# Neural-network predictions for possibly hypothetical materials (not first-principles results)

[ML-HSE06+SOC] Al0.375Ga0.625As/Zn0.375Mg0.625S0.875Se0.125 interface on GaAs(001) (remark: this method failed a lab check): hole barrier from the first layer into the second = 1.9 eV
[ML-r2SCAN+rVV10 with HSE06 band edges] Os(0001) on SrO(001) (rock salt structure): electron barrier = 2.8 eV